ML estimates for possibly hypothetical materials (not first-principles results).

ML-r²SCAN run on C6Hf5 in Cmmm, no. 65 finished: universal anisotropy index = 0.087